Estimated by a model fitted to DFT

Within ML-predicted HSE06, C in place of one Se atom next to a Mn_i interstitial in zinc-blende ZnSe (remark: shallow levels aren't counted) is found to have a distance of the 0/-1 level below the conduction band of 0.95 eV.

The W interstitial in the +4 charge state in bixbyite In2O3 was studied in surrogate r2SCAN, where its long-range migration barrier equals 1.75 eV.

Substitutional Ti on the Ga site and one W atom in place of a host Ga atom side by side in zinc-blende GaAs was studied in ML-estimated HSE06 (remark: shallow levels aren't counted), where its transition level above valence band (+1/0) equals 0.89 eV.

Within estimated HSE06, As on In's site next to a vacancy of P in cubic InP in F-43m (remark: shallow levels aren't counted) is found to have a +3/+2 charge-state transition energy above the VBM of 0.08 eV.

The Cl_O-Mo_Ga complex in β-Ga2O3 was studied in estimated HSE06, where its energy released by the reaction Cl_O(+1) + Mo_Ga(0) → Cl_O–Mo_Ga(+1) equals 0.02 eV.

The F_O-Lu_Mg pair in rock-salt MgO was studied in surrogate HSE06, where its binding energy (positive if they attract) (F_O(+1) + Lu_Mg(+1) → F_O–Lu_Mg(+2)) equals -0.64 eV.

Interstitially diffusing O carrying total charge +2 in Si3N4 in P63/m (β-phase) was studied in estimated HSE06, where its migration barrier equals 1.66 eV.

The nearest-neighbour configuration of the Na interstitial and a single In atom replacing Zn in zincite (ZnO) was studied in surrogate HSE06, where its binding energy with the Fermi level at the valence band's top equals -0.48 eV.

Al on Mo's site next to W on Mo's site in 2H-MoS2 in P63/mmc was studied in surrogate HSE06, where its energy released by the reaction Al_Mo(-3) + W_Mo(0) → Al_Mo–W_Mo(-3) equals -0.17 eV.

Iodine replacing a germanium atom paired with tellurium on the germanium site in germanium was studied in ML-predicted HSE06, where its complex binding energy with E_F at the valence band's top equals -0.31 eV.

Within estimated HSE06, a single Ag atom replacing Si paired with one Cr atom in an interstitial position at nearest-neighbour distance in diamond cubic Si is found to have a binding energy (positive if they attract) (between neutral defects) of 1.76 eV.

Within ML-estimated HSE06, Cd on Ga's site next to Sc on Ga's site in zinc-blende GaP is found to have a binding energy of the pair in charge state -1 of 0.03 eV.